Surrogate-model predictions for possibly hypothetical materials

* C14 NbCr2: ML-r2SCAN Ranganathan–Ostoja-Starzewski anisotropy index 0.16
* TiZnNi2 in P4/mmm: ML-r2SCAN Ranganathan–Ostoja-Starzewski anisotropy index 2.5
* Sr2MnAlS5 in Cmc21, no. 36: ML-r2SCAN Ranganathan–Ostoja-Starzewski anisotropy index 1.0
* ZnSnMo2O6 in P21/c: ML-r²SCAN+U Ranganathan–Ostoja-Starzewski anisotropy index 0.6
* Ag2MnPd9 in P4/mmm, no. 123: ML-r2SCAN Ranganathan–Ostoja-Starzewski anisotropy index 1.3
* Ta4Ag2CN in P-3m1, no. 164: ML-r2SCAN Ranganathan–Ostoja-Starzewski anisotropy index 0.5
* Co2VTe4 in C2/m, no. 12: ML-r2SCAN Ranganathan–Ostoja-Starzewski anisotropy index 0.3
* Y2Cu2Mg in Immm, no. 71: ML-r2SCAN Ranganathan–Ostoja-Starzewski anisotropy index 1.0
* Al2TeSe2 in Cmc21, no. 36: ML-r2SCAN Ranganathan–Ostoja-Starzewski anisotropy index 0.7
* Mn4NbV3Sb8Rh8 in P21, no. 4: ML-r2SCAN Ranganathan–Ostoja-Starzewski anisotropy index 0.08
* Sc5Te8 in C2/m, no. 12: ML-r²SCAN+rVV10 Ranganathan–Ostoja-Starzewski anisotropy index 0.5
* YPd2GaHf in P4/nmm, no. 129: ML-r2SCAN Ranganathan–Ostoja-Starzewski anisotropy index 1.7
* SrTe2Zn3 in P6/mmm, no. 191: ML-r2SCAN Ranganathan–Ostoja-Starzewski anisotropy index 0.4
* LaTaN3 in Cm: ML-r2SCAN Ranganathan–Ostoja-Starzewski anisotropy index 0.8
* CeH2CP2O6 in C2/m, no. 12: ML-r²SCAN+U Ranganathan–Ostoja-Starzewski anisotropy index 1.9
* Au6GaSb2 in C2/m, no. 12: ML-r2SCAN Ranganathan–Ostoja-Starzewski anisotropy index 2.3
* MnGeF6 in P21/c, no. 14: ML-r²SCAN+U+rVV10 Ranganathan–Ostoja-Starzewski anisotropy index 3
* Ga4TaCo8 in C2/m: ML-r2SCAN Ranganathan–Ostoja-Starzewski anisotropy index 1.1
* Be2Nb2Ni14Pd in P4/mmm, no. 123: ML-r2SCAN Ranganathan–Ostoja-Starzewski anisotropy index 0.6
* Hf4SiN2As in P-6m2, no. 187: ML-r2SCAN Ranganathan–Ostoja-Starzewski anisotropy index 0.6
* Hf7ScTi7NbIn16 in P4/mmm: ML-r2SCAN Ranganathan–Ostoja-Starzewski anisotropy index 0.6
* In2Zn3Ga3 in Pmmm, no. 47: ML-r2SCAN Ranganathan–Ostoja-Starzewski anisotropy index 1.9
* Ti6BN2 in P-62m: ML-r2SCAN Ranganathan–Ostoja-Starzewski anisotropy index 0.05
* CuAu2O2(CrO4)2 in P21/c, no. 14: ML-r2SCAN Ranganathan–Ostoja-Starzewski anisotropy index 2.5